Estimates, from a fitted model

For each compound: ML-estimated energy gap [electron-volts]; ML-estimated enthalpy of formation ΔH_f [eV/at.]; ML-estimated thermal conductivity [W/(m K)]
AgSn0.7In0.3Se2, 0.86 -0.36 0.33
CdC4N5.95Al0.05, 4.70 0.39 3.8
BaLa1.9Eu0.1Ti3O10, 3.35 -3.6 1.6
Ag3Sb0.3As0.7S3 (No. 161), 2.00 -0.17 0.29
Cd3Bi2(SBr4)2, 2.65 -0.8 0.45
PbS0.4Se0.6, 0.27 -0.50 1.3
Y8Sb2S15, 2.04 -1.9 1.1
Mn0.06Zn0.94Ho2O4, 4.40 -3.3 4.0
BaGdBr5, 4.79 -2.3 0.67
Na2SiBi2S6, 1.79 -0.78 0.67
Tb2SmO4, 4.36 -3.8 2.2
Cs(AsS2)2 (P-1), 2.28 -0.53 1.0
BiPb3S4Br, 1.19 -0.53 0.53
K2La2Se9Sb2, 1.48 -1.2 0.74
Bi3IS4, 1.21 -0.37 0.66
BaGeS4Zn, 3.55 -1.3 1.4
Li1.2Na0.8Ga2GeO6, 4.86 -2.2 4.1
Mg0.85Al0.15C2, 3.45 0.27 7.5
PbS0.4O0.6, 1.28 -0.9 1.7
K0.87Rb0.13CdCO3F (No. 187), 5.19 -1.9 1.9
RbGaTe2, 1.70 -0.8 1.2
Cs5Fe2S4.5Se0.5, 1.74 -1.2 0.72
Cs3Bi2F9, 4.78 -2.7 0.57
Cs2Ge2.4Hf0.6MgS8, 2.88 -1.1 0.70
Sr5(Bi7O13)2, 2.80 -1.7 1.4
Sr6Ni7H26 (Immm), 2.17 -0.38 11
CsHoIn2Se5, 2.08 -1.3 0.67
Ba2YInS5, 2.98 -2.0 1.0
Nd2EuTe4, 1.03 -1.7 1.0
W0.25Mo0.75Cl4O, 2.07 -1.2 1.2
Zn2V0.95P0.05BiO6, 2.50 -1.9 1.5
Li2PtC4Br2N4 (P21/c), 3.32 -0.22 2.0